SrBe2O3 (Immm) by ML-PBE0 (remark: without LO-TO splitting) => highest-frequency Γ mode without LO–TO splitting 890 cm⁻¹
Ca2Mg2O13P6Sr2 (I4/mmm) by ML-r²SCAN (remark: without LO-TO splitting) => highest-frequency Γ mode without LO–TO splitting 1028 cm⁻¹
PdPt2Si3Ti3 (Cmmm) by ML-r²SCAN (remark: without LO-TO splitting) => highest-frequency Γ mode without LO–TO splitting 430 cm⁻¹
Li2AuC2 (P-3m1) by ML-HSE (remark: without LO-TO splitting) => highest-frequency Γ mode without LO–TO splitting 1819 cm⁻¹
AlO6RuSr2 (Pc) by ML-r²SCAN (remark: without LO-TO splitting) => highest-frequency Γ mode without LO–TO splitting 805 cm⁻¹
CoInS3Sb (Cm) by ML-r²SCAN (remark: without LO-TO splitting) => highest-frequency Γ mode without LO–TO splitting 342 cm⁻¹
CF2N2Sr2 (P-3m1) by ML-r²SCAN (remark: without LO-TO splitting) => highest-frequency Γ mode without LO–TO splitting 2178 cm⁻¹
Pb2ZrTcO6 (P21/c) by ML-r2SCANh (remark: without LO-TO splitting) => highest-frequency Γ mode without LO–TO splitting 757 cm⁻¹
Os3Ru (P-6m2) by ML-r²SCAN (remark: without LO-TO splitting) => highest-frequency Γ mode without LO–TO splitting 218 cm⁻¹
Ag2BaMgO8V2 (P-3) by ML-r²SCAN (remark: without LO-TO splitting) => highest-frequency Γ mode without LO–TO splitting 893 cm⁻¹
CoO6Sr3Tc (P21/m) by ML-r2SCAN+U (remark: without LO-TO splitting) => highest-frequency Γ mode without LO–TO splitting 704 cm⁻¹
Al2InN3 (Cc) by ML-r²SCAN (remark: without LO-TO splitting) => highest-frequency Γ mode without LO–TO splitting 728 cm⁻¹